{"formula": "BiOBr monolayer on a TaN(110) electrode", "xc": "ML-r2SCAN+rVV10 with HSE06 band edges", "remark": "this method failed a lab check", "electron barrier height [eV]": -0.52}
{"formula": "SnS2 monolayer on a TaN(100) electrode", "xc": "ML-r2SCAN+rVV10 with HSE06 band edges", "remark": "this method failed a lab check", "electron barrier height [eV]": 0.34}
{"formula": "GaTe monolayer on an Ag(111) electrode", "xc": "ML-r2SCAN+rVV10 with HSE06 band edges", "remark": "this method failed a lab check", "electron barrier height [eV]": 0.42}
{"formula": "monolayer SnSe on Ag(111)", "xc": "ML-r2SCAN+rVV10 with HSE06 band edges", "remark": "this method failed a lab check", "electron barrier height [eV]": 0.69}
{"formula": "GeS monolayer on a Mg(10-10) electrode", "xc": "ML-r2SCAN+rVV10 with HSE06 band edges", "remark": "this method failed a lab check", "electron barrier height [eV]": 0.61}
{"formula": "PtS2 monolayer on a Sc(10-10) electrode", "xc": "ML-r2SCAN+rVV10 with HSE06 band edges", "remark": "this method failed a lab check", "electron barrier height [eV]": 1.87}
{"formula": "ZrSe2 monolayer on a TiTe2 electrode", "xc": "ML-r2SCAN+rVV10 with HSE06 band edges", "remark": "this method failed a lab check", "electron barrier height [eV]": 0.26}
{"formula": "monolayer Sb2Te3 on Os(0001)", "xc": "ML-r2SCAN+rVV10 with HSE06 band edges", "remark": "this method failed a lab check", "electron barrier height [eV]": -0.22}
{"formula": "monolayer WSSe (Se side down) on Os(10-10)", "xc": "ML-r2SCAN+rVV10 with HSE06 band edges", "remark": "this method failed a lab check", "electron barrier height [eV]": 1.01}
{"formula": "monolayer SnS on ZrSiSe", "xc": "ML-r2SCAN+rVV10 with HSE06 band edges", "remark": "this method failed a lab check", "electron barrier height [eV]": 1.71}
{"formula": "SnS2 monolayer on a Co(0001) electrode", "xc": "ML-r2SCAN+rVV10 with HSE06 band edges", "remark": "this method failed a lab check", "electron barrier height [eV]": 0.40}
{"formula": "phosphorene monolayer on a TiSe2 electrode", "xc": "ML-r2SCAN+rVV10 with HSE06 band edges", "remark": "this method failed a lab check", "electron barrier height [eV]": 1.27}
{"formula": "PdSe2 monolayer on a Ca2N electrode", "xc": "ML-r2SCAN+rVV10 with HSE06 band edges", "remark": "this method failed a lab check", "electron barrier height [eV]": 0.94}
{"formula": "BiOCl monolayer on a VN(100) electrode", "xc": "ML-r2SCAN+rVV10 with HSE06 band edges", "remark": "this method failed a lab check", "electron barrier height [eV]": -0.39}
{"formula": "WSSe monolayer (Se side down) on a PtTe electrode", "xc": "ML-r2SCAN+rVV10 with HSE06 band edges", "remark": "this method failed a lab check", "electron barrier height [eV]": 1.44}
{"formula": "MoSSe monolayer (S side down) on a VN(100) electrode", "xc": "ML-r2SCAN+rVV10 with HSE06 band edges", "remark": "this method failed a lab check", "electron barrier height [eV]": 0.20}
{"formula": "MoSi2N4 monolayer on a RhTe2 electrode", "xc": "ML-r2SCAN+rVV10 with HSE06 band edges", "remark": "this method failed a lab check", "electron barrier height [eV]": 1.43}
{"formula": "monolayer HfSe2 on Sn(101)", "xc": "ML-r2SCAN+rVV10 with HSE06 band edges", "remark": "this method failed a lab check", "electron barrier height [eV]": 0.23}
{"formula": "SnS2 monolayer on a ZrTe2 electrode", "xc": "ML-r2SCAN+rVV10 with HSE06 band edges", "remark": "this method failed a lab check", "electron barrier height [eV]": 0.28}
{"formula": "MoTe2 monolayer on a Sb(0001) electrode", "xc": "ML-r2SCAN+rVV10 with HSE06 band edges", "remark": "this method failed a lab check", "electron barrier height [eV]": 0.35}
{"formula": "GaSe monolayer on a RhTe2 electrode", "xc": "ML-r2SCAN+rVV10 with HSE06 band edges", "remark": "this method failed a lab check", "electron barrier height [eV]": 1.46}
{"formula": "PtSe2 monolayer on an IrTe2 electrode", "xc": "ML-r2SCAN+rVV10 with HSE06 band edges", "remark": "this method failed a lab check", "electron barrier height [eV]": 0.81}
{"formula": "GaS monolayer on a 1T-TaSe2 electrode", "xc": "ML-r2SCAN+rVV10 with HSE06 band edges", "remark": "this method failed a lab check", "electron barrier height [eV]": 1.41}
{"formula": "MoSe2 monolayer on a Ti2CCl2 electrode", "xc": "ML-r2SCAN+rVV10 with HSE06 band edges", "remark": "this method failed a lab check", "electron barrier height [eV]": 0.92}
{"formula": "monolayer ZrSe3 on 1T-TaSe2", "xc": "ML-r2SCAN+rVV10 with HSE06 band edges", "remark": "this method failed a lab check", "electron barrier height [eV]": 0.52}
{"formula": "WSi2N4 monolayer on a TaN(100) electrode", "xc": "ML-r2SCAN+rVV10 with HSE06 band edges", "remark": "this method failed a lab check", "electron barrier height [eV]": 0.09}
{"formula": "α-In2Se3 monolayer (tetrahedral In down) on a 1T-TaSe2 electrode", "xc": "ML-r2SCAN+rVV10 with HSE06 band edges", "remark": "this method failed a lab check", "electron barrier height [eV]": 0.92}
{"formula": "GaS monolayer on a Fe(110) electrode", "xc": "ML-r2SCAN+rVV10 with HSE06 band edges", "remark": "this method failed a lab check", "electron barrier height [eV]": 0.74}
{"formula": "GeSe monolayer on a Mo(110) electrode", "xc": "ML-r2SCAN+rVV10 with HSE06 band edges", "remark": "this method failed a lab check", "electron barrier height [eV]": 0.96}
{"formula": "monolayer GaTe on Ni(111)", "xc": "ML-r2SCAN+rVV10 with HSE06 band edges", "remark": "this method failed a lab check", "electron barrier height [eV]": 0.70}
{"formula": "monolayer MoSSe (S side down) on Hf(10-10)", "xc": "ML-r2SCAN+rVV10 with HSE06 band edges", "remark": "this method failed a lab check", "electron barrier height [eV]": 0.98}
{"formula": "α-In2Se3 monolayer (tetrahedral In down) on a Pb(111) electrode", "xc": "ML-r2SCAN+rVV10 with HSE06 band edges", "remark": "this method failed a lab check", "electron barrier height [eV]": 0.12}